Approximate values: calculated results with some random noise added.

Approximate dielectric-dependent hybrid+SOC CBO (second layer − the first layer) for β-Al₀.₂₅In₀.₂₅Ga₁.₅O₃/β-(AlₓGa₁₋ₓ)₂O₃ (x = 0.125), strained to β-Ga₂O₃ (010): 0.19 eV.
Q: What is the approximate PBE0 E_bind (positive if bound) for Sn_In⁺ + V_In³⁻ -> (Sn_In-V_In)²⁻ for a Sn_In-V_In pair in indium gallium zinc oxide (P2/m, monoclinic, an ordered alloy)? A: about 1.33 eV.
Estimated E_bind (positive if bound) for neutral pair from neutral constituents for C on P's site next to interstitial H in zinc-blende InP (F-43m) (approximate HSE06): about 2.69 eV.
The short answer is that the approximate HSE06 dopant segregation energy (interface minus Si bulk) for selenium occupying Ge or Si lattice sites at the interface of Si₀.₇₅Ge₀.₂₅ on (001)-oriented silicon (1.69×10¹⁴ per cm²) (remark: the alloy is an ordered stand-in) is -0.13 eV.
The E_bind (positive if bound) for neutral pair from neutral constituents that approximate HSE06 assigns to a Cl_C-Nᵢ pair in 4H-carborundum (P6₃mc, hexagonal) (remark: N_i can rearrange into a lower defect) is about 3.4 eV.
Q: What is the approximate HSE06 transition level ε(+/0) measured down from the CBM for In on Ga's site next to Mg on Ga's site in β-Ga2O3 (C2/m)? A: about 3.59 eV.
Density functional theory with approximate r²SCAN puts the ΔE for solute transfer (bulk GaN → bulk Al₀.₂₅Ga₀.₇₅N) for substitutional Zn on the Al or Ga site at the Al₀.₂₅Ga₀.₇₅N/GaN(0001) heterointerface (2.85×10¹⁴ per cm²) at 0.13 eV.
